Surrogate-model predictions

Formula & Space group & System & Functional & Result \\
\hline
monoclinic zirconia & P2$_1$/c & Hf substituting for Zr next to Si substituting for O & ML-HSE06 & binding energy of the complex (neutral defects, energy released on pairing) 0.05 eV \\
monoclinic hafnium oxide & - & As substituting for Hf next to Cu at an interstitial site & ML-estimated HSE06 & binding energy of the complex (($\mathrm{As_{Hf}}$-$\mathrm{Cu_{i}}$)$^{2+}$ formed from $\mathrm{As_{Hf}}^{1+}$ + $\mathrm{Cu_{i}}^{1+}$, energy released on pairing) 0.39 eV \\
cubic boron nitride & F$\bar{4}$3m & Si substituting for B next to Co at an interstitial site & ML-HSE06 & binding energy of the complex (($\mathrm{Si_{B}}$-$\mathrm{Co_{i}}$)$^{1+}$ formed from $\mathrm{Si_{B}}^{1+}$ + $\mathrm{Co_{i}}^{0}$, energy released on pairing) 0.56 eV \\
zinc blende Si$_{0.5}$Ge$_{0.5}$ & - & Ga substituting for Ge next to Mg substituting for Ge, alloy in an ordered configuration & ML-HSE06 & binding energy of the complex (neutral defects, energy released on pairing) 0.41 eV \\